{"compound": "β-Al1.25In0.5Ga0.25O3/β-Al0.75In0.5Ga0.75O3 interface on a (010) β-AlIn0.25Ga0.75O3 substrate", "method": "an ML model of a dielectric-dependent hybrid with spin–orbit coupling", "remark": "this method failed a lab check", "conduction band offset ΔEc (positive if lower in β-Al1.25In0.5Ga0.25O3) [eV]": -0.45}
{"compound": "β-Al0.75In0.5Ga0.75O3/β-Al1.25In0.25Ga0.5O3 interface on a (001) β-Al0.5Ga1.5O3 substrate", "method": "an ML model of a dielectric-dependent hybrid with spin–orbit coupling", "remark": "this method failed a lab check", "conduction band offset ΔEc (positive if lower in β-Al0.75In0.5Ga0.75O3) [eV]": 0.66}
{"compound": "LaAl0.25Lu0.75O3/SrHfO3 interface on a (001) BaSn0.5Ge0.5O3 substrate", "method": "an ML model of a dielectric-dependent hybrid with spin–orbit coupling", "remark": "this method failed a lab check", "conduction band offset ΔEc (positive if lower in LaAl0.25Lu0.75O3) [eV]": -0.88}
{"compound": "Sr0.5Pb0.5TiO3/BaSnO3 interface on a (001) LaAlO3 substrate", "method": "an ML model of a dielectric-dependent hybrid with spin–orbit coupling", "remark": "this method failed a lab check", "conduction band offset ΔEc (positive if lower in Sr0.5Pb0.5TiO3) [eV]": -0.34}
{"compound": "β-Al0.75In0.25GaO3/β-FeGaO3 on β-Al0.75Ga1.25O3(001)", "method": "an ML model of a dielectric-dependent hybrid with spin–orbit coupling", "remark": "this method failed a lab check", "conduction band offset ΔEc (positive if lower in β-Al0.75In0.25GaO3) [eV]": -0.38}
{"compound": "Ba0.5Sr0.5HfO3/KTaO3 interface on a (001) NdScO3 substrate", "method": "an ML model of a dielectric-dependent hybrid with spin–orbit coupling", "remark": "this method failed a lab check", "conduction band offset ΔEc (positive if lower in Ba0.5Sr0.5HfO3) [eV]": -2.01}
{"compound": "Ca0.5Pb0.5HfO3/NaTa0.5Nb0.5O3 interface on a (001) La0.5Bi0.5Al0.5Sc0.5O3 substrate", "method": "an ML model of a dielectric-dependent hybrid with spin–orbit coupling", "remark": "this method failed a lab check", "conduction band offset ΔEc (positive if lower in Ca0.5Pb0.5HfO3) [eV]": -1.70}
{"compound": "β-AlGaO3/β-(Al0.375Ga0.625)2O3 interface on a (010) β-Al1.5Ga0.5O3 substrate", "method": "an ML model of a dielectric-dependent hybrid with spin–orbit coupling", "remark": "this method failed a lab check", "conduction band offset ΔEc (positive if lower in β-AlGaO3) [eV]": -0.35}
{"compound": "SrHfO3/KTa0.25Nb0.75O3 interface on a (001) GdScO3 substrate", "method": "an ML model of a dielectric-dependent hybrid with spin–orbit coupling", "remark": "this method failed a lab check", "conduction band offset ΔEc (positive if lower in SrHfO3) [eV]": -2.97}
{"compound": "BiGaO3/PbTiO3 interface on a (001) GdAlO3 substrate", "method": "an ML model of a dielectric-dependent hybrid with spin–orbit coupling", "remark": "this method failed a lab check", "conduction band offset ΔEc (positive if lower in BiGaO3) [eV]": -0.73}
{"compound": "YScO3/CaTiO3 interface on a (001) BiScO3 substrate", "method": "an ML model of a dielectric-dependent hybrid with spin–orbit coupling", "remark": "this method failed a lab check", "conduction band offset ΔEc (positive if lower in YScO3) [eV]": -2.72}
{"compound": "SrSnO3/CaSnO3 on BaTiO3(001)", "method": "an ML model of a dielectric-dependent hybrid with spin–orbit coupling", "remark": "this method failed a lab check", "conduction band offset ΔEc (positive if lower in SrSnO3) [eV]": 0.25}
{"compound": "β-(In0.125Ga0.875)2O3/β-AlGaO3 interface on a (001) β-Al0.5Ga1.5O3 substrate", "method": "an ML model of a dielectric-dependent hybrid with spin–orbit coupling", "remark": "this method failed a lab check", "conduction band offset ΔEc (positive if lower in β-In0.25Ga1.75O3) [eV]": 1.14}
{"compound": "PbHf0.25Sn0.75O3/CaSnO3 interface on a (001) KTaO3 substrate", "method": "an ML model of a dielectric-dependent hybrid with spin–orbit coupling", "remark": "this method failed a lab check", "conduction band offset ΔEc (positive if lower in PbHf0.25Sn0.75O3) [eV]": 0.29}
{"compound": "β-(Al0.125Ga0.875)2O3/β-Ga2O3 interface on a (010) β-Al1.5In0.5O3 substrate", "method": "an ML model of a dielectric-dependent hybrid with spin–orbit coupling", "remark": "this method failed a lab check", "conduction band offset ΔEc (positive if lower in β-Al0.25Ga1.75O3) [eV]": -0.25}
{"compound": "KTaO3/PbSnO3 interface on a (001) Sr0.5Pb0.5Hf0.75Sn0.25O3 substrate", "method": "an ML model of a dielectric-dependent hybrid with spin–orbit coupling", "remark": "this method failed a lab check", "conduction band offset ΔEc (positive if lower in KTaO3) [eV]": -0.09}
{"compound": "SrZr0.5Ti0.5O3/PbZrO3 interface on a (001) PbHf0.25Ti0.75O3 substrate", "method": "an ML model of a dielectric-dependent hybrid with spin–orbit coupling", "remark": "this method failed a lab check", "conduction band offset ΔEc (positive if lower in SrZr0.5Ti0.5O3) [eV]": -0.17}
{"compound": "Ba0.5Sr0.5TiO3/Sr0.5Pb0.5Zr0.25Sn0.75O3 on Sr0.5Pb0.5TiO3(001)", "method": "an ML model of a dielectric-dependent hybrid with spin–orbit coupling", "remark": "this method failed a lab check", "conduction band offset ΔEc (positive if lower in Ba0.5Sr0.5TiO3) [eV]": 1.30}
{"compound": "β-Al0.75Ga1.25O3/β-Al0.25In0.5Ga1.25O3 on β-Ga2O3(−201)", "method": "an ML model of a dielectric-dependent hybrid with spin–orbit coupling", "remark": "this method failed a lab check", "conduction band offset ΔEc (positive if lower in β-Al0.75Ga1.25O3) [eV]": -0.64}
{"compound": "NaTaO3/La0.5Y0.5Al0.75Lu0.25O3 on SrTiO3(001)", "method": "an ML model of a dielectric-dependent hybrid with spin–orbit coupling", "remark": "this method failed a lab check", "conduction band offset ΔEc (positive if lower in NaTaO3) [eV]": 2.83}
{"compound": "BaZr0.75Ti0.25O3/LaYO3 interface on a (001) BiScO3 substrate", "method": "an ML model of a dielectric-dependent hybrid with spin–orbit coupling", "remark": "this method failed a lab check", "conduction band offset ΔEc (positive if lower in BaZr0.75Ti0.25O3) [eV]": 2.72}
{"compound": "β-Al0.75In0.5Ga0.75O3/β-AlIn0.5Ga0.5O3 on β-Ga2O3(010)", "method": "an ML model of a dielectric-dependent hybrid with spin–orbit coupling", "remark": "this method failed a lab check", "conduction band offset ΔEc (positive if lower in β-Al0.75In0.5Ga0.75O3) [eV]": 0.08}
{"compound": "β-Al1.5In0.25Ga0.25O3/β-AlIn0.5Ga0.5O3 interface on a (001) β-In0.25Ga1.75O3 substrate", "method": "an ML model of a dielectric-dependent hybrid with spin–orbit coupling", "remark": "this method failed a lab check", "conduction band offset ΔEc (positive if lower in β-Al1.5In0.25Ga0.25O3) [eV]": -0.65}
{"compound": "Na0.5Ag0.5NbO3/PbZr0.25Ge0.75O3 interface on a (001) SrTiO3 substrate", "method": "an ML model of a dielectric-dependent hybrid with spin–orbit coupling", "remark": "this method failed a lab check", "conduction band offset ΔEc (positive if lower in Na0.5Ag0.5NbO3) [eV]": 0.79}